Machine-learning estimates, not calculations

1. diamond-cubic silicon, $\mathrm{Va_{Si}}$-mediated $\mathrm{Ru_{Si}}$ diffusion, neutral charge state: surrogate r2SCAN migration barrier 1.86 eV
2. GaSb (F-43m), Re migration by the interstitial mechanism, zinc-blende, charge +1: estimated HSE06 migration barrier 0.95 eV
3. ZrO2 (P42/nmc), Fe migration by the interstitial mechanism, tetragonal, charge +2: ML-estimated HSE06 migration barrier 2.2 eV
4. rocksalt titanium carbide, $\mathrm{Va_{C}}$-mediated $\mathrm{Se_{C}}$ diffusion: ML-predicted r2SCAN migration barrier 4.48 eV
5. rhombohedral lanthanum aluminate, interstitial Co ($\mathrm{Co_{i}}$) diffusion, 3+ charge state: ML-HSE06 migration barrier 2.82 eV
6. zincblende gallium arsenide, $\mathrm{Va_{Ga}}$-mediated $\mathrm{Fe_{Ga}}$ diffusion, 2+ charge state: estimated HSE06 migration barrier 2.51 eV
7. wurtzite zinc oxide, interstitial P ($\mathrm{P_{i}}$) diffusion, 1+ charge state: ML-r2SCAN migration barrier 1.35 eV
8. 4H-silicon carbide, $\mathrm{Va_{Si}}$-mediated $\mathrm{Bi_{Si}}$ diffusion, 2+ charge state: ML-predicted HSE06 migration barrier 6.78 eV
9. zincblende gallium phosphide, interstitial Ta ($\mathrm{Ta_{i}}$) diffusion, 4+ charge state: surrogate r2SCAN migration barrier 2.05 eV
10. rocksalt zirconium nitride, $\mathrm{Va_{N}}$-mediated $\mathrm{Li_{N}}$ diffusion: ML-estimated r2SCAN migration barrier 3.26 eV
11. SnO2 (P42/mnm), Fe migration by the vacancy mechanism, rutile, on Sn's site, paired with a vacancy of Sn, charge -3: ML-r2SCAN migration barrier 2.77 eV
12. zincblende cadmium telluride, interstitial vanadium diffusion, 2+ charge state: ML-estimated r2SCAN migration barrier 0.96 eV
13. GeO2 (P42/mnm), Pd migration by the interstitial mechanism, rutile, charge +2: estimated r2SCAN migration barrier 1.03 eV
14. bulk 2H-tungsten disulfide, interstitial Li ($\mathrm{Li_{i}}$) diffusion, 1+ charge state: estimated r2SCAN migration barrier 0.6 eV
15. zincblende zinc sulfide, $\mathrm{Va_{Zn}}$-mediated $\mathrm{Re_{Zn}}$ diffusion, 1+ charge state: ML-estimated r2SCAN migration barrier 2.14 eV
16. garnet YAG, interstitial Sb ($\mathrm{Sb_{i}}$) diffusion, 5+ charge state: surrogate HSE06 migration barrier 2.01 eV
17. zircon-type ZrSiO$_4$, $\mathrm{Va_{O}}$-mediated $\mathrm{C_{O}}$ diffusion, neutral charge state: ML-estimated r2SCAN migration barrier 2.27 eV
18. cuprite cuprous oxide, interstitial Ta ($\mathrm{Ta_{i}}$) diffusion, 2+ charge state: ML-r2SCAN migration barrier 0.72 eV
19. Sc2O3 (Ia-3), Cl migration by the vacancy mechanism, bixbyite, on O's site, paired with a vacancy of O, charge +3: estimated HSE06 migration barrier 1.88 eV
20. bulk 2H-molybdenum disulfide, interstitial Ta ($\mathrm{Ta_{i}}$) diffusion, 2+ charge state: ML-estimated r2SCAN migration barrier 1.57 eV
21. monoclinic hafnium oxide, interstitial N ($\mathrm{N_{i}}$) diffusion, 3- charge state: ML-predicted HSE06 migration barrier 2.31 eV
22. wurtzite beryllium oxide, $\mathrm{Va_{Be}}$-mediated $\mathrm{Y_{Be}}$ diffusion, 1- charge state: estimated r2SCAN migration barrier 2.48 eV
23. anatase titanium dioxide, interstitial P ($\mathrm{P_{i}}$) diffusion, 3+ charge state: surrogate HSE06 migration barrier 1.78 eV
24. zincblende zinc selenide, $\mathrm{Va_{Se}}$-mediated $\mathrm{As_{Se}}$ diffusion, 3+ charge state: ML-estimated r2SCAN migration barrier 1.53 eV